Compound	Symmetry	Functional	Estimated band gap [eV]
Pt$_{2}$Hf$_{3}$O$_{10}$ (platinum hafnium oxide)	C2/m	ML-r2SCAN	1.7
Ce$_{2}$NCl$_{3}$	C222	ML-r²SCAN+U+rVV10	1.5
Mg4Co3NiIrPd3	P3	ML-r2SCAN	0.0
Zr-Ti-Pt compound ZrTiPt$_{4}$	P4/mmm	ML-r2SCAN	0.0
RuTi$_{5}$C$_{6}$ (ruthenium titanium carbide)	C2/m	ML-revTPSS	0.0
HfAlN	P4/nmm	ML-r2SCAN	0.0
Ni6S5F19	Cm	ML-r²SCAN+U+rVV10	0.1
Bi$_{4}$Te$_{3}$ (bismuth telluride)	R$\bar{3}$m	ML-PBEsol	0.0